* K6Mo3P4O22 (P21/c): ML-r2SCAN with spin–orbit coupling r2SCAN gap with the coupling 3.30 eV